# Machine-learning estimates for possibly hypothetical materials

## Dy3NbO7 (C2221)
ML-DFT-HSE06 results
remark: 4f levels left out
estimated minimum vertical gap between the valence and conduction bands: 4.67 eV